Machine-learning estimates, not calculations

At the surrogate r²SCAN+rVV10 level, Cs(110) on top of GaF<sub>3</sub>(01-12) (remark: this method failed a lab check: work of separation) shows an ideal work of separation of 1.25 J m⁻².
According to surrogate r²SCAN+rVV10, MoP(10-11) on top of LiI(110) (remark: this method failed a lab check: work of separation) has an ideal work of separation of 0.91 J m⁻².
At the surrogate r²SCAN+rVV10 level, P63/mmc MnSb(10-11) on Immm Na2PtO2(011) (remark: this method failed a lab check: work of separation) shows an ideal work of separation of 0.75 J m⁻².
According to surrogate r²SCAN+rVV10, the Pt<sub>3</sub>Sn(111)/N-terminated ε-Fe2N-structured Ta<sub>2</sub>N(−12−11) interface (remark: this method has passed no lab check, and failed one on pairs that react) has an ideal work of separation of 3.2 J m⁻².
According to surrogate r²SCAN+rVV10, Sb(0001) on top of YSb(100) has an ideal work of separation of 0.48 J m⁻².
At the surrogate r²SCAN+rVV10 level, SiTe<sub>2</sub>(10-10) on top of WSi<sub>2</sub>(110) shows an ideal work of separation of 1.67 J m⁻².
At the surrogate r²SCAN+rVV10 level, Tc(0001) on top of Mg<sub>2</sub>Sn(110) (remark: this method failed a lab check: work of separation) shows an ideal work of separation of 2.45 J m⁻².
According to surrogate r²SCAN+rVV10, PdTe(10-10) on top of Hf<sub>2</sub>S(0001) has an ideal work of separation of 3.26 J m⁻².
According to surrogate r²SCAN+rVV10, CdGeAs<sub>2</sub>(110) on top of TlInTe<sub>2</sub>(110) has an ideal work of separation of 0.9 J m⁻².
According to surrogate r²SCAN+rVV10, SrS<sub>2</sub>(100) on top of AlN(10-10) has an ideal work of separation of 0.91 J m⁻².
According to surrogate r²SCAN+rVV10, Nb(110) on top of GdVO<sub>4</sub>(110) (remark: this method failed a lab check: work of separation) has an ideal work of separation of 2.03 J m⁻².
At the surrogate r²SCAN+rVV10 level, CaI<sub>2</sub>(0001) on top of rhombohedral LaAlO<sub>3</sub>(01-12) shows an ideal work of separation of 0.29 J m⁻².
According to surrogate r²SCAN+rVV10, CuScO<sub>2</sub>(10-10) on top of AgBr(100) has an ideal work of separation of 0.57 J m⁻².
At the surrogate r²SCAN+rVV10 level, δ-NbN(100) on top of CaSc<sub>2</sub>O<sub>4</sub>(001) (remark: this method failed a lab check: work of separation) shows an ideal work of separation of 1.87 J m⁻².
At the surrogate r²SCAN+rVV10 level, PdCu<sub>3</sub>(110) on top of MnIr(110) shows an ideal work of separation of 3.73 J m⁻².
At the surrogate r²SCAN+rVV10 level, ZrTe<sub>5</sub>(010) on top of La<sub>2</sub>O<sub>2</sub>S(0001) (remark: this method failed a lab check: work of separation) shows an ideal work of separation of 0.31 J m⁻².
At the surrogate r²SCAN+rVV10 level, Cmce CoGe2(110) on P63/mmc Ho(0001) shows an ideal work of separation of 3.61 J m⁻².
At the surrogate r²SCAN+rVV10 level, TaP(001) on top of PrAlO<sub>3</sub>(01-12) (remark: this method failed a lab check: work of separation) shows an ideal work of separation of 1.9 J m⁻².
At the surrogate r²SCAN+rVV10 level, Ta<sub>2</sub>N(10-10) on top of monoclinic MoO<sub>2</sub>(010) shows an ideal work of separation of 3.01 J m⁻².
At the surrogate r²SCAN+rVV10 level, YZn(110) on top of TaTe<sub>4</sub>(100) shows an ideal work of separation of 1.66 J m⁻².
According to surrogate r²SCAN+rVV10, SrSe(100) on top of 4H SiC(0001)A has an ideal work of separation of 0.86 J m⁻².
At the surrogate r²SCAN+rVV10 level, AlB2-type YSi<sub>2</sub>(10-10) on top of LiI(100) (remark: this method failed a lab check: work of separation) shows an ideal work of separation of 0.26 J m⁻².
According to surrogate r²SCAN+rVV10, WSi<sub>2</sub>(110) on top of Tc(0001) has an ideal work of separation of 4.85 J m⁻².
At the surrogate r²SCAN+rVV10 level, hexagonal Co(0001) on top of BaZnF<sub>4</sub>(010) (remark: this method failed a lab check: work of separation) shows an ideal work of separation of 0.44 J m⁻².